Estimates for ideal, clean interfaces

ML-r²SCAN+rVV10 gives Pmn21 Ag3PSe4(010) on F-43m ZnSe(111)A a work of interfacial separation of 0.5 J m⁻². ML-r²SCAN+rVV10 predicts that Pt(111) deposited on PbF2(110) (remark: this method failed a lab check: a work of adhesion's change between two substrates) has a work of separation (WoS) of 0.7 J m⁻². ML-r²SCAN+rVV10 gives Tm(10-11) [P63/mmc] grown on RbNdO2(0001) [R-3m] (remark: this method failed a lab check: work of separation) a work of interfacial separation of 0.4 J m⁻². ML-r²SCAN+rVV10 predicts that CeO2(111) [Fm-3m] grown on ZrCl2(0001) [R3m] has a work of interfacial separation of 0.3 J m⁻². ML-r²SCAN+rVV10 gives Pm-3n Nb3Ge(110) on P21212 Pd7Se4(010) a work of interfacial separation of 4.6 J m⁻². ML-r²SCAN+rVV10 predicts that NbRh3(110) [Pm-3m] grown on K3Bi(0001) [P63/mmc] (remark: this method failed a lab check: work of separation) has a work of interfacial separation of 1.6 J m⁻². ML-r²SCAN+rVV10 gives Fm-3m LuS(100) on F-43m InAs(100) (remark: this method failed a lab check: work of separation) a work of interfacial separation of 1.1 J m⁻². ML-r²SCAN+rVV10 gives Cmcm ScGe2(021) on Cmcm LaRh(010) a work of interfacial separation of 2.3 J m⁻².